Machine-learning estimates, not calculations

Nb₃Au (110)/Ag₂ZnSnS₄ (001) interface
functional: ML-r2SCAN+rVV10
remark: this method failed a lab check: work of separation
work of separation: 2.81 J/m²